Pd(111)/Nb-terminated NbB2(0001) / ML-r²SCAN+rVV10 (remark: this method failed a lab check) / work of adhesion (at most twice the metal's surface energy): 3.63 J/m²
Fe3TaO8 in P2 / ML-HSE06 / electronic polarisability: 21.0 Å³ per formula unit
Cd2MnI6 in #12 / ML-r²SCAN+U+rVV10 / electron density of states mass: 0.80 m_e
RbLiCd3O4 in #8 / ML-r²SCAN shifted to the HSE06 gap / refractive index at long wavelengths: 2.00
Bi2TeSCl2 in #156 / ML-r²SCAN+rVV10 shifted to the HSE06 gap / refractive index at 589 nm (along c): 2.92
TmAu2 in #194 / ML-r²SCAN / daylight through a 10 nm film: 31.1 %
Ba2Pt3CuGa4 in #115 / ML-r²SCAN / interband ε2 (5 eV): 5.66
VAu3Al in #2 / ML-r²SCAN / density: 13.6 g/cm³
ZnCo14Pt in #123 / ML-r²SCAN / states at Fermi level with spin-orbit coupling: 0.73 per eV per atom
Bi2OTeF2 in Pmc21 / ML-r²SCAN shifted to the HSE06 gap+SOC / estimated onset above band gap: 0.191 eV
Si9H13SrO5 in P-1 / ML-r²SCAN+rVV10 shifted to the HSE06 gap / onset of direct absorption at 10 per μm: 4.22 eV
CaPdF6 in #148, (01-12) face / ML-r²SCAN / filled surface states above valence top: 0.293 eV
non-crystalline B21Fe42Ni37 / ML-r²SCAN (remark: a learned potential made the glass) / mean coordination: 12.1
LaYBiO2 in #107 / ML-r²SCAN / interband ε2 (3 eV): 1.46
LiYMgB3WN7 in #2 / ML-r²SCAN / distance to the next valence band: 0.233 eV
Ba2Zn6Ga9Fe5O29 in #166 / ML-r²SCAN+U / log moment slope with log volume: 0.05
InVN4 in #109 / ML-r²SCAN / log moment slope with log volume: 1.63
hexagonal MoSe2(0001)/monoclinic InNbO4(010) heterojunction / ML-r²SCAN+rVV10 with HSE06 band edges / conduction offset (film less substrate): -1.23 eV
Cd4TeO7 in F-43m / ML-r²SCAN shifted to the HSE06 gap / estimated onset above band gap: 0.870 eV
YBeO2F in #99 / ML-r²SCAN / largest clamped film e31f: 0.44 C/m²
BaGa4Te7 in #10 / ML-r²SCAN+rVV10 shifted to the HSE06 gap / direct absorption at 589 nm: 3.0 per μm
MgSc6Al8Zn5Pt in #31 / ML-r²SCAN / Young's modulus: 150 GPa
Ga2La2Sb2O9 in #55 / ML-r²SCAN shifted to the HSE06 gap / refractive index at 589 nm: 2.09
SnF3 in P42/m / ML-HSE06+D3 / estimated band gap with spin-orbit coupling: 4.33 eV
Mg3Zr3In3B8 in #156 / ML-r²SCAN / lowest plasmon: 16.2 eV
La4SiBiSe2 in #10 / ML-r²SCAN / width of hyperbolic range: 0.000 eV
Sr2ErPd4Si3 in #115 / ML-r²SCAN (remark: probably metallic, and in good metals electrons carry most of the heat) / minimum lattice thermal conductivity: 0.669 W/(m K)
Ti7WCo16Si8 in #225 / ML-r²SCAN / sunlight absorbed by an opaque piece: 51.8 %
MgCu9In2 in #123 / ML-r²SCAN / sunlight absorbed by an opaque piece: 20.1 %
ordered Na0.5Li0.5GeCl3 in #146 / ML-r²SCAN shifted to the HSE06 gap+SOC / refractive index at 589 nm (along c): 1.91
Lu5Co2O12 in #12 / ML-HSE06 / magnetisation: 0.092 T
Sm2Mo4O15 in #2 / ML-r²SCAN / elastic constant (C11): 98 GPa